Output of a DFT surrogate for known or invented materials (not first-principles results):

## LaCaAu (Pnma)
ML-r2SCAN results
volume-normalized absorption cross section of a small nanosphere in water (400–700 nm): 35 μm²/μm³

## In3Au2Pd2 (Pmm2, no. 25)
ML-r2SCAN results
volume-normalized absorption cross section of a small nanosphere in water (400–700 nm): 21 μm²/μm³

## AlAgV (P4/nmm, no. 129)
ML-r2SCAN results
volume-normalized absorption cross section of a small nanosphere in water (400–700 nm): 11 μm²/μm³

## Ag13Zn4Al6Mg6Y3 (P63/mmc, no. 194)
ML-r2SCAN results
volume-normalized absorption cross section of a small nanosphere in water (400–700 nm): 16 μm²/μm³

## Pd8Al4Sc3La (P2, no. 3)
ML-r2SCAN results
volume-normalized absorption cross section of a small nanosphere in water (400–700 nm): 21 μm²/μm³

## IrFeNbZr (F-43m, no. 216)
ML-r2SCAN results
volume-normalized absorption cross section of a small nanosphere in water (400–700 nm): 11 μm²/μm³

## Rh2BaP2 (I4/mmm, no. 139)
ML-r2SCAN results
volume-normalized absorption cross section of a small nanosphere in water (400–700 nm): 18 μm²/μm³

## Li4Ca3SiAu8 (P42/mmc, no. 131)
ML-r2SCAN results
volume-normalized absorption cross section of a small nanosphere in water (400–700 nm): 29 μm²/μm³

## LaYMg5Ge12Pt3 (P4/mmm)
ML-r2SCAN results
volume-normalized absorption cross section of a small nanosphere in water (400–700 nm): 13 μm²/μm³

## Y3Ag3Au8 (Immm)
ML-r2SCAN results
volume-normalized absorption cross section of a small nanosphere in water (400–700 nm): 26 μm²/μm³

## Bi2Rh2Sr (I4/mmm, no. 139)
ML-r²SCAN+rVV10 results
volume-normalized absorption cross section of a small nanosphere in water (400–700 nm): 21 μm²/μm³

## RhTi4Zr (C2/m, no. 12)
ML-r2SCAN results
volume-normalized absorption cross section of a small nanosphere in water (400–700 nm): 13 μm²/μm³

## Sn2Au2AgCu2 (C2/m, no. 12)
ML-r2SCAN results
volume-normalized absorption cross section of a small nanosphere in water (400–700 nm): 16 μm²/μm³

## La3SnFe2 (P-3m1)
ML-r2SCAN results
volume-normalized absorption cross section of a small nanosphere in water (400–700 nm): 16 μm²/μm³

## CuTi2Si (P4mm, no. 99)
ML-r2SCAN results
volume-normalized absorption cross section of a small nanosphere in water (400–700 nm): 15 μm²/μm³

## GaSiTe2 (I4/mcm, no. 140)
ML-r²SCAN+rVV10 results
volume-normalized absorption cross section of a small nanosphere in water (400–700 nm): 7.8 μm²/μm³

## Cu6BiS6 (Cm, no. 8)
ML-r2SCAN results
volume-normalized absorption cross section of a small nanosphere in water (400–700 nm): 11 μm²/μm³

## N3Cu2Sc (P4/mmm)
ML-r2SCAN results
volume-normalized absorption cross section of a small nanosphere in water (400–700 nm): 24 μm²/μm³

## Zn3Zr (P63/mmc, no. 194)
ML-r2SCAN results
volume-normalized absorption cross section of a small nanosphere in water (400–700 nm): 16 μm²/μm³

## K3SrC2O6 (P-3m1, no. 164)
ML-r2SCAN results
volume-normalized absorption cross section of a small nanosphere in water (400–700 nm): 2.4 μm²/μm³

## SnOs2Tb2 (P4/mbm, no. 127)
ML-r2SCAN results
volume-normalized absorption cross section of a small nanosphere in water (400–700 nm): 13 μm²/μm³

## InSn2Sb3 (I4/mmm)
ML-r²SCAN+rVV10 results
volume-normalized absorption cross section of a small nanosphere in water (400–700 nm): 6.1 μm²/μm³

## Ru5MgSc4 (P4/mmm, no. 123)
ML-r2SCAN results
volume-normalized absorption cross section of a small nanosphere in water (400–700 nm): 18 μm²/μm³

## Ga2Cu3La (Cmcm, no. 63)
ML-r2SCAN results
volume-normalized absorption cross section of a small nanosphere in water (400–700 nm): 16 μm²/μm³

## Mg4IrGa (I4/mcm)
ML-r2SCAN results
volume-normalized absorption cross section of a small nanosphere in water (400–700 nm): 21 μm²/μm³

## TaZr3BN3 (Cmcm, no. 63)
ML-r2SCAN results
volume-normalized absorption cross section of a small nanosphere in water (400–700 nm): 24 μm²/μm³

## Ga4Pd2Rh (R-3m, no. 166)
ML-r2SCAN results
volume-normalized absorption cross section of a small nanosphere in water (400–700 nm): 19 μm²/μm³

## AuMg3Sr (P4bm, no. 100)
ML-r2SCAN results
volume-normalized absorption cross section of a small nanosphere in water (400–700 nm): 23 μm²/μm³

## Nb4S5 (Cmc21)
ML-r2SCAN results
volume-normalized absorption cross section of a small nanosphere in water (400–700 nm): 12 μm²/μm³

## Pd4Y8NaSe10 (P-31m, no. 162)
ML-r2SCAN results
volume-normalized absorption cross section of a small nanosphere in water (400–700 nm): 10 μm²/μm³

## La3V2Se (P-3m1)
ML-r²SCAN+rVV10 results
volume-normalized absorption cross section of a small nanosphere in water (400–700 nm): 16 μm²/μm³

## ScHfPtAl (P4mm)
ML-r2SCAN results
volume-normalized absorption cross section of a small nanosphere in water (400–700 nm): 16 μm²/μm³